formula & space group & theory & result \\
\hline
Ca$_3$VO$_3$ & Cmcm, no. 63 & ML-DFT-r2SCAN & high-frequency dielectric constant ε$_∞$ (r2SCAN) 6.4 \\
CuFe$_2$Cl$_8$ & C2, no. 5 & ML-r2SCAN+U and HSE06 & electronic part of the relative permittivity (ε$_{el}$) 3.4 \\
Sr2SnMgSe4 & P2/m & ML-DFT-HSE06 & electronic part of the relative permittivity (ε$_{el}$) 6.8 \\
YOF & P4/nmm, no. 129 & ML-DFT-HSE06 & electronic part of the relative permittivity (ε$_{el}$) 3.1 \\
SrGd$_2$MgHg$_4$S$_9$ & P1, no. 1 & ML-r2SCAN+rVV10 and HSE06 & electronic part of the relative permittivity (ε$_{el}$) 5.9 \\
AlGaSi3NiO10 & R-3m & ML-r2SCAN and HSE06 & electronic part of the relative permittivity (ε$_{el}$) 2.9 \\
BaGa$_2$O$_4$ & P2$_1$/m, no. 11 & ML-DFT-HSE06 & electronic part of the relative permittivity (ε$_{el}$) 3.5 \\
La$_2$TlGaO$_6$ & P2$_1$/c, no. 14 & ML-DFT-r2SCAN & electronic part of the relative permittivity (ε$_{el}$) 5.1 \\